# Approximate values from a learned model for known or invented materials

Calculations on cubic Cd2SiMo4O13 [F-43m] with ML-PBE0 (remark: without LO-TO splitting) yield a top zone-centre optical mode of 948 cm⁻¹.